Within ML-r2SCAN meta-GGA, tetragonal Zr6PtMg [I4/mmm, #139] is found to have an E_form of -0.26 eV/atom.

Cs6Au2Se [R-3m] was studied in ML-r²SCAN+rVV10, where its E_form equals -0.53 eV/atom.

Within ML-r²SCAN+rVV10, monoclinic Pb3O4N2H2 [C2/c, #15] is found to have an E_form of -0.86 eV/atom.

Within ML-r2SCAN meta-GGA, Sr13Ca3 [Amm2] is found to have an E_form of 0.03 eV/atom.

Within ML-r2SCAN meta-GGA, monoclinic CuC2N8·H2O [C2/c, #15] is found to have an E_form of 0.11 eV/atom.

Within ML-r2SCAN meta-GGA, orthorhombic Fr2GdO3 [Cmc21, #36] is found to have an E_form of -2.16 eV/atom.

Within ML-r2SCAN meta-GGA, tetragonal Sc6AlGaSi4 [P4/mmm, #123] is found to have an E_form of -0.71 eV/atom.

Within ML-r2SCAN meta-GGA, tetragonal Sc2Mn2GePbO10 [P-42m, #111] is found to have an E_form of -2.41 eV/atom.